Read every value below as a machine-learned estimate of what the stated method would give, not as a calculation or measurement. Some random noise has been added.

Turning to a layer of In(101) on a substrate of Al-ended Ta2AlC(0001) (211 MAX structure) with C at 7.2 atoms per nm² sandwiched between them (remark: not checked against measurements), the ML-predicted r2SCAN work of separation (relaxed, with the impurity staying on whichever surface gives the lower energy) amounts to about 0.6 J/m2.
The ML-predicted r2SCAN+rVV10 result for the separation energy per unit area (after relaxation, impurity kept on the side that minimizes the energy) of the interface between Sn(100) and rhenium diboride-type ReB2(11-20) containing 8.9 atoms of N per square nanometre (remark: this method has passed no lab check, and failed one on pairs that react) is 1.51 J/m².
If you need the binding energy (separated minus paired, all defects neutral) for one Sn atom in place of a host Hf atom paired with C substituting for Hf at nearest-neighbour distance in polar orthorhombic HfO2, ML-predicted HSE06 gives 0.5 eV.
The predicted film-substrate work of separation (including relaxation, with the impurity remaining on the surface where it is more stable) for the In(101)/NaF(001) (rock salt structure) interface with F impurities at 1.3e15 cm⁻² (remark: not checked against measurements), using ML-predicted r2SCAN, is about 0.51 J/m².
Density functional theory with ML-predicted r2SCAN puts the interface segregation energy (lowest-energy interface site minus semiconductor bulk site) for one H atom in an interstitial position at the interface that Si(111) forms with VCoSi (remark: an idealized interface) at -1.18 eV.
For a system consisting of substitutional Pt on the Ge site next to the Nb interstitial in germanium (remark: all defects neutral), the ML-predicted HSE06 pairwise binding energy is 1.94 eV.
If you need the defect binding energy (pair and separate parts all uncharged, positive means bound) for a single Te atom replacing O as a nearest neighbour of a single Co interstitial in GeO2 (P42/mnm), ML-predicted HSE06 gives -0.3 eV.
In the case of the Cu(001)/TaN-ended ε-Fe2N-type Ta2N(-12-11) interface after the addition of N at 11.8 atoms per nm² (remark: this method has passed no lab check, and failed one on pairs that react), the interfacial work of separation (both surfaces relaxed, impurity retained by the one that binds it more strongly) from ML-predicted r2SCAN+rVV10 is 1.9 J/m².
